Calculated results with some random noise added

Within approximate HSE06, an empty O lattice site in the first coordination shell of Zr on the Hf sublattice in ferroelectric orthorhombic HfO2 is found to have a pair binding energy (Zr_Hf(0) + v_O(-2) → Zr_Hf–v_O(-2)) of 0.51 eV.
Al on Si's site next to interstitial H in diamond cubic Si was studied in approximate HSE06, where its binding energy with the Fermi level at the conduction band's bottom equals 0.55 eV.
Within approximate HSE06, a chlorine atom occupying a carbon site paired with phosphorus at a carbon site in 4H-SiC is found to have a binding energy of the pair in charge state +1 of -0.33 eV.